{"formula": "CaV4O9", "sg": "P4/n", "xc": "ML-r2SCAN+U and HSE06", "electronic permittivity": 3.67}
{"formula": "cubic CdSe(110)/cubic GeTe(111) junction", "xc": "ML-r2SCAN+rVV10 with HSE06 band edges", "valence offset (film less substrate) [eV]": -1.49}
{"formula": "NiFeAs₄", "sg": "P2/m", "case": "(001) surface", "xc": "ML-r²SCAN", "work function [eV]": 5.01}
{"formula": "Ta2Pd3Se8", "sg": "Pbam", "xc": "ML-r²SCAN", "electronic permittivity": 12.4}
{"formula": "C₁₆H₁₈I₂O₂Pb", "sg": "P1̄", "xc": "ML-r2SCAN+rVV10", "hole mass [m_e]": 4.0}
{"formula": "NbB on ZnTe(001)", "xc": "ML-r2SCAN with HSE06 band edges", "remark": "this method failed a lab check", "electron barrier [eV]": 1.39}
{"formula": "ZnAu₅", "sg": "Cmmm", "case": "(010) surface", "xc": "ML-r²SCAN", "work function [eV]": 4.96}
{"formula": "BaSO₄", "sg": "P2₁/c", "xc": "ML-r²SCAN", "mean lattice thermal conductivity with one isotope of each element at 300 K by the Boltzmann equation in r2SCAN [W/(m K)]": 1.25}
{"formula": "Ba₂P₂O₇", "sg": "C2/c", "case": "(101̄) surface, from the bulk band edges", "xc": "ML-HSE06", "ionization potential [eV]": 7.28}
{"formula": "Sc₄CN₃", "sg": "P6₃/mmc", "case": "(101̄2) surface", "xc": "ML-r²SCAN", "work function [eV]": 3.11}
{"formula": "Sr solute in Cu at 400 K", "xc": "ML-r²SCAN", "free energy of segregation to grain boundaries [eV]": -2.00}
{"formula": "Au₃Pt₃Ga₂Ca₂", "sg": "P6₃/mcm", "xc": "ML-r²SCAN", "resistivity at 300 K [μΩ cm]": 21.6}
{"formula": "Li(110) on top of TiO2-terminated cubic perovskite-structured BaTiO₃(001)", "xc": "ML-r2SCAN+rVV10", "remark": "this method failed a lab check", "work of separation [J/m²]": 2.21}
{"formula": "In0.9375Ga0.0625As/In0.0625Ga0.9375Sb on AlAs0.375Sb0.625(001)", "xc": "ML-HSE06+SOC", "remark": "this method failed a lab check", "electron barrier from the first layer into the second [eV]": 0.94}
{"formula": "Cs10Sr3Os2F24", "sg": "R-3", "xc": "ML-r²SCAN", "hole mass [m_e]": 44}
{"formula": "K₃AsO₄", "sg": "P2/c", "xc": "ML-r²SCAN", "mean lattice thermal conductivity with one isotope of each element at 300 K by the Boltzmann equation in r2SCAN [W/(m K)]": 0.83}
{"formula": "AlZn₂CuTe₄", "sg": "I4̄2m", "case": "Li_Zn, under the most favorable growth conditions for the defect", "xc": "ML-r2SCAN+rVV10 with HSE06 band edges", "remark": "further charges may be stable", "formation energy with Fermi level in mid gap [eV]": -0.27}
{"formula": "PtTa on amorphous HfSiO4 with 2 O/nm² between them", "xc": "ML-r²SCAN", "remark": "a learned potential made the glass; this method failed a lab check", "effective work function [eV]": 4.63}
{"formula": "Li₂B₂S₅", "sg": "P6₃mc", "case": "evaluated at temperature T = 300 K", "xc": "ML-r²SCAN", "isotopically pure lattice thermal conductivity [W/(m K)]": 2.00}
{"formula": "Cu3In2B", "sg": "Immm", "xc": "ML-r²SCAN", "plasma frequency [eV]": 5.96}
{"formula": "amorphous SiO₂/HfO₂ with a mixed-oxide dipole layer (50% Al, 50% Zr)", "xc": "ML-r²SCAN", "remark": "a learned potential made the glass; this method failed a lab check; the HfO2 is largely crystalline", "threshold shift [V]": 0.038}
{"formula": "Ga₂La₃Si₄", "sg": "C2/m", "case": "(100) surface", "xc": "ML-r²SCAN", "surface energy [J/m²]": 0.87}
{"formula": "Ba3Si2Ag6GeSe12", "sg": "Pmc21", "case": "Ag vacancy", "xc": "ML-DD-RSH-CAM", "remark": "further charges may be stable", "transition level above valence band (0/-1) [eV]": 0.07}
{"formula": "Na3Ac2PHIr3O11", "sg": "Ibca", "xc": "ML-r²SCAN", "estimated band gap [eV]": 1.02}
{"formula": "ZrCr₂/Si(110) interface, with Pt segregated at the interface", "xc": "ML-r2SCAN with HSE06 band edges", "remark": "this method failed a lab check", "electron barrier [eV]": 0.48}
{"formula": "Li2ZrSe3", "sg": "C2/m", "xc": "ML-r²SCAN", "electronic permittivity by r2SCAN": 7.71}
{"formula": "HfTi2Mo", "sg": "P-3", "xc": "ML-HSE06", "estimated band gap [eV]": 0.00}
{"formula": "amorphous Si76Sc24 oxide", "xc": "ML-r2SCAN+rVV10", "remark": "a learned potential made the glass", "formation energy [eV/atom]": -3.12}
{"formula": "SrNi₃", "sg": "Pm3̄m", "case": "(100) surface", "xc": "ML-r²SCAN", "adsorption energy of H by r2SCAN [eV]": -0.80}
{"formula": "junction between GaAs₀.₈₁₂₅P₀.₁₈₇₅ and In₀.₅Ga₀.₅P grown on Ge(001)", "xc": "ML-HSE06+SOC", "remark": "this method failed a lab check", "hole barrier from the first layer into the second [eV]": 0.41}
{"formula": "amorphous Er2Si2O7 on Ge7Sn", "xc": "ML-r2SCAN with hybrid band edges", "remark": "a learned potential made the glass; this method failed a lab check; 4f levels left out", "electron barrier [eV]": 3.79}
{"formula": "B1 NdSb(100)/cubic Cs₂PbCl₆(111) stack", "xc": "ML-r2SCAN+rVV10 with HSE06 band edges", "remark": "this method failed a lab check; 4f levels left out", "electron barrier [eV]": -0.03}